Estimates, from a fitted model

For each compound: ML-estimated band gap energy [eV]; ML-estimated Debye temperature θ_D [kelvins]; ML-estimated volume per atom [Å^3]; ML-estimated bulk modulus [GPa]
Cd3STe2 | 1.51 170 30.4 48.5
Rb3BiCl6 | 3.43 150 33.8 14.0
GaDy3K6Ge6Se21 | 2.09 180 28.7 21.9
LiNi0.3Sn1.7O4 | 3.54 490 11.20 137
AuHg2I7 | 1.72 93 39.8 12.4
BaGa2SnSe3.6Te2.4 | 1.49 180 30.8 28.9
DyFe1.8In1.2Br12 | 2.05 140 31.5 14.3
In0.99Ga0.01As0.91P0.09 | 0.49 250 27.6 60